Surrogate-model predictions

Fm-3m DyH2(111) on P-3m1 MgI2(0001) / ML-r²SCAN+rVV10 (remark: this method failed a lab check: work of separation) / ideal work of separation: 0.17 J m-2
Fm-3m Pb(111) on Cmce KO(111) / ML-r²SCAN+rVV10 (remark: this method failed a lab check: work of separation) / ideal work of separation: 0.32 J m-2
B$_{13}$C$_{2}$ (0001) covered by PtCoO$_{2}$ (0001) / ML-r²SCAN+rVV10 / ideal work of separation: 6.34 J m-2
NbPd$_{3}$ (101) covered by AuZn (110) / ML-r²SCAN+rVV10 / ideal work of separation: 3.5 J m-2
YPt$_{3}$ (110) covered by In (101) / ML-r²SCAN+rVV10 / ideal work of separation: 3.42 J m-2
Nb$_{3}$Te (111) covered by Ti$_{2}$O (0001) / ML-r²SCAN+rVV10 / ideal work of separation: 4.3 J m-2
R-3m Al4C3(0001) on P-3m1 La2O3(01-11) / ML-r²SCAN+rVV10 / ideal work of separation: 0.88 J m-2
CaWO$_{4}$ (001) covered by LaZn (110) / ML-r²SCAN+rVV10 (remark: this method failed a lab check: work of separation) / ideal work of separation: 1.11 J m-2
SrTe (100) covered by ThNiSn (110) / ML-r²SCAN+rVV10 / ideal work of separation: 0.87 J m-2
Cu$_{3}$TaSe$_{4}$ (100) covered by CuTe (001) / ML-r²SCAN+rVV10 (remark: this method failed a lab check: work of separation) / ideal work of separation: 0.49 J m-2
SrF$_{2}$ (110) covered by Zr$_{5}$Si$_{3}$ (10$\bar{1}$1) / ML-r²SCAN+rVV10 (remark: this method failed a lab check: work of separation) / ideal work of separation: 0.92 J m-2
P63/mmc Ti3SiC2(0001) on P6/mmm AlB2(0001) / ML-r²SCAN+rVV10 / ideal work of separation: 7.13 J m-2
AlSb (111)B covered by AuZn (111) / ML-r²SCAN+rVV10 (remark: this method failed a lab check: work of separation) / ideal work of separation: 1.82 J m-2
Pm-3m NbIr3(111) on P4/mbm Nb3Si2(110) / ML-r²SCAN+rVV10 / ideal work of separation: 5.11 J m-2
TaTe$_{2}$ (20$\bar{1}$) covered by K (111) / ML-r²SCAN+rVV10 / ideal work of separation: 0.96 J m-2
YRh$_{2}$ (111) covered by W$_{5}$Si$_{3}$ (101) / ML-r²SCAN+rVV10 / ideal work of separation: 4.02 J m-2